# Properties predicted by machine learning for real and hypothetical materials (not calculations)

[ML-r²SCAN+rVV10] film of tetragonal V3S(110) on rhombohedral PdCoO2(01-15) (remark: this method failed a lab check): work of separation = 3.52 J/m²